{"compound": "hexagonal Al3IrSr2", "space_group": "P63/mmc", "method": "ML-r²SCAN", "ε_2 at 0.5 eV excluding the intraband (Drude) term": 41.0}
{"compound": "Mg3BeCo12", "space_group": "P4/mmm", "method": "ML-r²SCAN", "ε_2 at 0.5 eV excluding the intraband (Drude) term": 85}
{"compound": "triclinic PdSi3", "space_group": "P-1", "method": "ML-r²SCAN", "ε_2 at 0.5 eV excluding the intraband (Drude) term": 28.6}
{"compound": "cubic GaRhFeNb", "space_group": "F-43m", "method": "ML-r²SCAN", "ε_2 at 0.5 eV excluding the intraband (Drude) term": 49}